Rough figures, taken from calculations and perturbed at random

Within approximate HSE06, substitutional lutetium on the hafnium sublattice paired with a magnesium atom occupying a hafnium site in monoclinic HfO2 (remark: the host may rearrange around Lu_Hf–Mg_Hf(-1)) is found to have a complex binding energy, Lu_Hf(-1) + Mg_Hf(0) → Lu_Hf–Mg_Hf(-1) of 0.14 eV.